Machine-learning estimates, not calculations

| crystal | symmetry | case | functional | migration barrier [eV] |
|---|---|---|---|---|
| cubic SiC | F-43m | P diffusing interstitially, 3C, +1 charge state | ML-estimated HSE06 | 2.02 |